Task: estimate the ML-HSE06 hybrid DFT result for Cu4MgAs2 [P42/mnm, #136].
Answer: predicted energy band gap 0.00 eV

Task: estimate the ML-HSE06 hybrid DFT result for AuTi3Sb5 [P21/m, #11].
Answer: predicted energy band gap 0.00 eV

Q: What does ML-HSE06 hybrid DFT give for PuRbFr2Br6 [P-4, #81]?
A: The predicted energy band gap is 3.52 eV.

Task: estimate the ML-HSE06 hybrid DFT result for Li2K2SiS4 [P-1, #2].
Answer: predicted energy band gap 4.43 eV

Task: estimate the ML-HSE06 hybrid DFT result for Hf2NiO6 [P-1, #2].
Answer: predicted energy band gap 1.96 eV

Q: What does ML-HSE06 hybrid DFT give for Tl2SCl6 [R-3, #148]?
A: The predicted energy band gap is 3.32 eV.

Task: estimate the ML-HSE06 hybrid DFT result for V2Eu3CI9Br2 [P21, #4].
Answer: predicted energy band gap 1.62 eV

Task: estimate the ML model of an optimally tuned hybrid with spin-orbit coupling result for Ag2Zn3Al3LiTe9 [Cc, #9].
Answer: predicted energy band gap 2.44 eV

Task: estimate the ML-HSE06 hybrid DFT result for Mn2B5 [P63/mmc, #194].
Answer: predicted energy band gap 0.00 eV

Q: What does ML-HSE06 hybrid DFT give for Ag3K4PF15 [P2221, #17]?
A: The predicted energy band gap is 0.59 eV.

Task: estimate the ML-HSE06 hybrid DFT result for C8H12N6O6 [P21/c].
Answer: predicted energy band gap 4.13 eV

Task: estimate the ML-HSE06 hybrid DFT result for AuNiTe [P4/nmm, #129].
Answer: predicted energy band gap 0.00 eV

Q: What does ML-HSE06 hybrid DFT give for Sr3Hf4Ti2O15 [P21/c]?
A: The predicted energy band gap is 4.61 eV.

Q: What does ML-PBE0 give for Al15Co8CuO32 [R-3m, #166]?
A: The predicted energy band gap is 3.14 eV.

Task: estimate the ML-QSGW result for PbSnCu4Ca2Se8 [P-3m1, #164].
Answer: predicted energy band gap 0.44 eV

Q: What does ML-DD-r²SCANH with spin-orbit coupling give for La4Tl2Te2O11 [I-4m2]?
A: The predicted energy band gap is 3.53 eV.